Output of a DFT surrogate for real and hypothetical materials.

Calculations on H8C9Se3IN3 [P-1] with ML-HSE06 yield an estimated band gap of 2.04 eV. Calculations on rhombohedral Ni3C(10-14)/rhombohedral Ga2O3(0001) with ML-r²SCAN+rVV10 with HSE06 band edges (remark: this method failed a lab check) yield an electron barrier of 1.32 eV.